Within ML-r2SCAN, the NbC/BAs (001) contact is found to have a γ$_{int}$ of 1.08 J m-2. ZrIr3 on GaN(10-10) was studied in ML-r2SCAN, where its γ$_{int}$ equals 1.60 J m-2. the Lu$_{3}$Si$_{5}$/Cd$_{2}$SeTe (001) contact was studied in ML-r2SCAN, where its γ$_{int}$ equals -0.30 J m-2. Within ML-r2SCAN, NbGe2 on Cd2SeTe(110) is found to have a γ$_{int}$ of 1.19 J m-2. Within ML-r2SCAN, PtCoO2 on GaSb(001) is found to have a γ$_{int}$ of -2.17 J m-2. the Zn/InAs (100) contact was studied in ML-r2SCAN, where its γ$_{int}$ equals 0.55 J m-2. Within ML-r2SCAN, Au3Cu on CdTe(110) is found to have a γ$_{int}$ of 0.64 J m-2. Within ML-r2SCAN, V3Ge on Ge(111) is found to have a γ$_{int}$ of 0.96 J m-2. the Nb$_{3}$Pt/GaN (000-1) contact was studied in ML-r2SCAN, where its γ$_{int}$ equals 0.90 J m-2. Within ML-r2SCAN, the RhBi/InAlAs$_{2}$ (110) contact is found to have a γ$_{int}$ of 0.46 J m-2. Within ML-r2SCAN, the TaNi$_{2}$/ZnO (000-1) contact is found to have a γ$_{int}$ of -0.35 J m-2. Within ML-r2SCAN, W5Si3 on diamond(001) is found to have a γ$_{int}$ of 4.13 J m-2. the Pt$_{2}$Te$_{3}$/BP (110) contact was studied in ML-r2SCAN, where its γ$_{int}$ equals 1.43 J m-2. Within ML-r2SCAN, PtBi2 on GaAs(001) is found to have a γ$_{int}$ of 0.81 J m-2. Within ML-r2SCAN, Pt3Si on CdS(000-1) is found to have a γ$_{int}$ of 0.94 J m-2. Within ML-r2SCAN, InP3 on 6H-SiC(000-1) is found to have a γ$_{int}$ of 1.64 J m-2. the Mo/BP (001) contact was studied in ML-r2SCAN, where its γ$_{int}$ equals 1.55 J m-2. Within ML-r2SCAN, the HfRh$_{3}$/H-terminated diamond (111) contact is found to have a γ$_{int}$ of 0.91 J m-2. the LaCu$_{2}$/GaSb (110) contact was studied in ML-r2SCAN, where its γ$_{int}$ equals -1.01 J m-2. Within ML-r2SCAN, Ir on β-Ga2O3(010) is found to have a γ$_{int}$ of 2.85 J m-2. Within ML-r2SCAN, the NiGe/β-Ga$_{2}$O$_{3}$ (-201) contact is found to have a γ$_{int}$ of 1.50 J m-2. the WB$_{2}$/Si (100) contact, with segregated Mo was studied in ML-r2SCAN, where its γ$_{int}$ equals 1.44 J m-2. Within ML-r2SCAN, TiPdGe on GaN(10-10) is found to have a γ$_{int}$ of 0.78 J m-2. Within ML-r2SCAN, the Cu$_{2}$Sb/3C-SiC (110) contact is found to have a γ$_{int}$ of 2.11 J m-2. Within ML-r2SCAN, the PdH/O-terminated diamond (100) contact is found to have a γ$_{int}$ of -2.23 J m-2. Within ML-r2SCAN, the TaPt$_{2}$/InAs (110) contact is found to have a γ$_{int}$ of 1.04 J m-2. Within ML-r2SCAN, the PtPb$_{4}$/BAs (001) contact is found to have a γ$_{int}$ of 0.55 J m-2. the Tl/AlSb (001) contact was studied in ML-r2SCAN, where its γ$_{int}$ equals 0.54 J m-2. Mg5Ga2 on ZnSe(001) was studied in ML-r2SCAN, where its γ$_{int}$ equals -0.50 J m-2. Within ML-r2SCAN, TiH2 on AlGaN2(0001) is found to have a γ$_{int}$ of -0.62 J m-2. the TaB/Ga$_{2}$AsP (001) contact was studied in ML-r2SCAN, where its γ$_{int}$ equals 1.86 J m-2. Within ML-r2SCAN, the ScPd$_{3}$/GaSb (100) contact is found to have a γ$_{int}$ of 0.31 J m-2.